Surrogate-model predictions for known or invented materials:

La2H7Cl2MnNO2 (C2/c); ML-r2SCAN+U+rVV10; hole mass 10.7 m_e